According to ML-r2SCAN, the largely disordered PdZr–amorphous Al2O3 interface (remark: a learned potential made the glass) has a work per unit area to separate the interface without relaxation of 3.66 J m-2. At the ML-r2SCAN level, the crystalline Ni3Ir–amorphous SiO2 interface (remark: a learned potential made the glass) shows a work per unit area to separate the interface without relaxation of 0.69 J m-2. At the ML-r2SCAN level, crystalline MoMn on amorphous ZrO2 (remark: a learned potential made the glass) shows a work per unit area to separate the interface without relaxation of 3.00 J m-2. According to ML-r2SCAN, the crystalline Zr3WC4–amorphous HfSiO4 interface (remark: a learned potential made the glass) has a work per unit area to separate the interface without relaxation of 1.25 J m-2. At the ML-r2SCAN level, the Ru3Ca–amorphous SiO2 interface (remark: a learned potential made the glass) shows a work per unit area to separate the interface without relaxation of 1.84 J m-2. At the ML-r2SCAN level, Ru3Lu on amorphous Al2O3 (remark: a learned potential made the glass) shows a work per unit area to separate the interface without relaxation of 2.67 J m-2. At the ML-r2SCAN level, the In3Ru–amorphous HfO2 interface (remark: a learned potential made the glass) shows a work per unit area to separate the interface without relaxation of 0.48 J m-2. At the ML-r2SCAN level, the Pt3Y–amorphous ZrO2 interface (remark: a learned potential made the glass) shows a work per unit area to separate the interface without relaxation of 2.55 J m-2. At the ML-r2SCAN level, the Sc3Sn–amorphous ZrO2 interface (remark: a learned potential made the glass) shows a work per unit area to separate the interface without relaxation of 4.03 J m-2. According to ML-r2SCAN, crystalline YAgN2 on amorphous Al2O3 (remark: a learned potential made the glass) has a work per unit area to separate the interface without relaxation of 1.74 J m-2. According to ML-r2SCAN, the crystalline AgTi–amorphous Al2O3 interface (remark: a learned potential made the glass) has a work per unit area to separate the interface without relaxation of 2.37 J m-2. According to ML-r2SCAN, the Ru3Lu–amorphous ZrO2 interface, interfacial oxygen 7 nm⁻² (remark: a learned potential made the glass) has a work per unit area to separate the interface without relaxation of 3.87 J m-2. According to ML-r2SCAN, the crystalline CdNbC2–amorphous Al2O3 interface (remark: a learned potential made the glass) has a work per unit area to separate the interface without relaxation of 1.57 J m-2. According to ML-r2SCAN, the crystalline Ta3Rh–amorphous HfO2 interface (remark: a learned potential made the glass) has a work per unit area to separate the interface without relaxation of 3.37 J m-2. According to ML-r2SCAN, the crystalline Al–amorphous ZrO2 interface, interfacial oxygen 7 nm⁻² (remark: a learned potential made the glass) has a work per unit area to separate the interface without relaxation of 3.57 J m-2. At the ML-r2SCAN level, crystalline Mo3WN4 on amorphous ZrO2 (remark: a learned potential made the glass) shows a work per unit area to separate the interface without relaxation of 2.41 J m-2.